ML estimates for real and hypothetical materials

ML-DFT-HSE06 predicts that substitutional F on the O site in VGaO4 [P2/c, No. 13] (remark: further charges may be stable) has a transition level ε(+/0) measured down from the CBM of 0.88 eV.
ML-r²SCAN with HSE06 band edges gives substitutional N on the O site in dolomite-type MgSn(BO3)2 (remark: further charges may be stable) a transition level ε(+/0) measured down from the CBM of 4.29 eV.
ML-DFT-HSE06 gives substitutional Zr on the La site in SrLaSbTe [R3m, No. 160] (remark: further charges may be stable) a transition level ε(+/0) measured down from the CBM of 0.02 eV.
ML-DFT-HSE06 predicts that a Se antisite on the P site in CdGa4P4Se [P63/mmc, No. 194] (remark: further charges may be stable) has a transition level ε(+/0) measured down from the CBM of 0.02 eV.
ML-DFT-HSE06 predicts that substitutional vanadium on the Mg site in MgAlON [Pmc21, No. 26] (remark: further charges may be stable) has a transition level ε(+/0) measured down from the CBM of 1.12 eV.
ML-r²SCAN with HSE06 band edges predicts that substitutional W on the Nb site in Ca2NbV3Bi4O18 [P4mm, No. 99] (remark: further charges may be stable) has a transition level ε(+/0) measured down from the CBM of 0.68 eV.
ML-DFT-HSE06 predicts that a vacant Si site in ZnSiSe [Pmn21, No. 31] (remark: further charges may be stable) has a transition level ε(+/0) measured down from the CBM of 1.25 eV.
ML-r²SCAN with HSE06 band edges predicts that interstitial H in ZrO2 [I41/amd] (remark: further charges may be stable) has a transition level ε(+/0) measured down from the CBM of 1.00 eV.
ML-DFT-HSE06 predicts that an interstitial H atom in BaU2N4 [Fd-3m, No. 227] (remark: further charges may be stable) has a transition level ε(+/0) measured down from the CBM of 0.66 eV.
ML-DFT-HSE06 predicts that an As antisite on the B site in Ga7BAs8 [Cm, No. 8] (remark: further charges may be stable) has a transition level ε(+/0) measured down from the CBM of 0.84 eV.
ML-DFT-HSE06 predicts that Te on Zn's site in Zn2TeSe [I-42d] (remark: further charges may be stable) has a transition level ε(+/0) measured down from the CBM of 1.58 eV.
ML-DFT-HSE06 predicts that a Si antisite on the B site in Ca8Mn15SiBP15 [P1, No. 1] (remark: further charges may be stable) has a transition level ε(+/0) measured down from the CBM of 0.42 eV.
ML-r²SCAN with HSE06 band edges predicts that an interstitial Cu atom in AlF3 (aluminium fluoride) [Cmcm, No. 63] (remark: further charges may be stable) has a transition level ε(+/0) measured down from the CBM of 3.53 eV.
ML-DFT-HSE06 gives substitutional Br on the O site in Ca3Lu4O9 [R3, No. 146] (remark: further charges may be stable) a transition level ε(+/0) measured down from the CBM of 0.35 eV.
ML-r²SCAN+rVV10 with HSE06 band edges gives substitutional N on the Se site in Au2Se7 [P21/c, No. 14] (remark: further charges may be stable) a transition level ε(+/0) measured down from the CBM of 0.75 eV.
ML-DFT-HSE06 gives substitutional P on the S site in Ag2S (silver sulphide) [Fm-3m, No. 225] (remark: further charges may be stable) a transition level ε(+/0) measured down from the CBM of 1.16 eV.